The following values are all machine-learning estimates of the named functional's results, rather than calculations or measurements. Some random noise has been added.

We consider substitutional Ti on the Al site adjacent to one Ru atom in an interstitial position in α-Al2O3, for which the ML-estimated HSE06 neutral-pair binding energy is 0.4 eV.
The table lists the ML-estimated r2SCAN+rVV10 relaxed work of adhesion for the interface between Rh(001) and polar orthorhombic hafnia-type HfO2(100) containing N at 0.69 monolayer coverage (remark: this method failed a lab check: a work of adhesion's change between two substrates) as 1.09 J/m².
Note on a complex of a single O interstitial and the Cr-on-Cd substitution at nearest-neighbour separation in zinc-blende CdTe: pair binding energy (energy of the isolated neutral defects minus that of the neutral pair) with ML-estimated HSE06 is 3.4 eV.
The best-site segregation energy obtained with ML-estimated r2SCAN for a single Pt interstitial at the interface that Si(001) forms with Ca5Ge3 (remark: an idealized interface) is about -1.86 eV.
ML-estimated HSE06 pair binding strength (energy by which the neutral pair lies below its separate neutral constituents) for ZnS containing one P atom in place of a host Zn atom and H on the S sublattice as nearest neighbours: about 3.4 eV.
The value we adopt for the ML-estimated HSE06 defect-pair binding energy (all species neutral, positive for attraction) of a pair of adjacent defects in La2O3 comprising the Zr_i defect and Se on the O sublattice is 0.18 eV.
The value we adopt for the ML-estimated r2SCAN segregation energy of LaGe on Si(110) with the Mo interstitial at the interface (remark: an idealized interface) is -2.3 eV.
The relaxed work of adhesion that ML-estimated r2SCAN+rVV10 assigns to Cr(110) on bixbyite-type Y2O3(110) with N at 3/4 monolayer coverage where the two meet (remark: this method failed a lab check: a work of adhesion's change between two substrates) is 0.9 J/m2.
The ML-estimated HSE06 prediction for the binding energy (neutral pair relative to its separate neutral parts, positive if bound) of the nearest-neighbour configuration of an extra W atom between lattice sites and an interstitial Cu atom in Si is 0.8 eV.
Question: For a defect pair in AlN (P63mc) with the Te_N substitutional defect next to P occupying one N site, what is the defect binding energy (pair and separate parts all uncharged, positive means bound) in ML-estimated HSE06? Answer: about 0.5 eV.
Our ML-estimated HSE06 estimate of the defect-pair binding energy for SiGe with Ag at a site normally held by Ge sitting right next to B occupying one Ge site (remark: all defects neutral) is 0.3 eV.
When the SrGe/Si(110) heterointerface hosting one Sc atom in an interstitial position (remark: an idealized interface) is treated with ML-estimated r2SCAN, the interfacial segregation energy is -1.49 eV.
Turning to a complex of one vacancy and one Sn and two As on adjoining lattice sites in Ge, the ML-estimated HSE06 full dissociation energy (cost of separating the cluster into a vacancy and individual dopants, all neutral) amounts to 3.2 eV.
The overall cluster binding energy (all species neutral, positive when more stable than the fully separated parts) that ML-estimated HSE06 assigns to a vacant site bordered by one Sn and two C in substitutional positions in germanium is about 0.7 eV.
The ML-estimated HSE06 number for the pair dissociation energy (energy needed to split the neutral pair into isolated neutral defects) of the nearest-neighbour configuration of Sc at an interstitial site and Si at a site normally held by O in La2O3 is about 2.80 eV.
